Predictions of a model fitted to DFT for possibly hypothetical materials (not first-principles results).

[ML-DFT-PBEsol] Mn2FeAu3 (#65): phonon-limited resistivity at 300 K = 12.6 μΩ cm
[ML-DFT-PBEsol] Cs2AgPbF6 (#225): phonon-limited resistivity at 300 K = 40.3 μΩ cm
[ML-DFT-r2SCAN] Sc2HfN2 (#164): phonon-limited resistivity at 300 K = 21.9 μΩ cm
[ML-DFT-r2SCAN] ScMgZn4Al4P4 (#156): phonon-limited resistivity at 300 K = 25.4 μΩ cm
[ML-PBEsol + SOC] CaLa4GaCuAg (#123): phonon-limited resistivity at 300 K = 91 μΩ cm
[ML-DFT-r2SCAN] LuSc3Be4Ge4 (#187): phonon-limited resistivity at 300 K = 19.6 μΩ cm
[ML-PBEsol + SOC] BaAu3In2 (#63): phonon-limited resistivity at 300 K = 54 μΩ cm
[ML-DFT-r2SCAN] TiSi (#62): phonon-limited resistivity at 300 K = 20.4 μΩ cm
[ML-DFT-r2SCAN] Ga2Si4W3 (I-4): phonon-limited resistivity at 300 K = 61 μΩ cm
[ML-DFT-r2SCAN] YPd2Al5 (#71): phonon-limited resistivity at 300 K = 12.2 μΩ cm
[ML-DFT-r2SCAN] Ca2IrAs (#38): phonon-limited resistivity at 300 K = 66 μΩ cm
[ML-DFT-r2SCAN] MoFe3B4 (#59): phonon-limited resistivity at 300 K = 39.0 μΩ cm
[ML-DFT-r2SCAN] Li4Sr (R-3m): phonon-limited resistivity at 300 K = 18.0 μΩ cm
[ML-DFT-r2SCAN] La7In11Pd2 (#161): phonon-limited resistivity at 300 K = 146 μΩ cm
[ML-DFT-r2SCAN] MoCo2Nb (#123): phonon-limited resistivity at 300 K = 16.4 μΩ cm
[ML-DFT-r2SCAN] Sc2SiIr (#225): phonon-limited resistivity at 300 K = 33.1 μΩ cm
[ML-DFT-r2SCAN] Pt2As (#194): phonon-limited resistivity at 300 K = 21.1 μΩ cm
[ML-DFT-PBEsol] NpRh2Sb2 (#139): phonon-limited resistivity at 300 K = 63 μΩ cm
[ML-DFT-r2SCAN] YCuZr4 (#187): phonon-limited resistivity at 300 K = 92 μΩ cm
[ML-DFT-r2SCAN] BaPtSn3 (#65): phonon-limited resistivity at 300 K = 29.8 μΩ cm
[ML-DFT-r2SCAN] Zn3Ga2Se6 (#156): phonon-limited resistivity at 300 K = 63 μΩ cm
[ML-DFT-PBEsol] Y2Pd2Sn (Immm): phonon-limited resistivity at 300 K = 34.7 μΩ cm
[ML-DFT-r2SCAN] V7Au (#14): phonon-limited resistivity at 300 K = 51 μΩ cm
[ML-PBEsol + SOC] LaNiSb2 (#129): phonon-limited resistivity at 300 K = 75 μΩ cm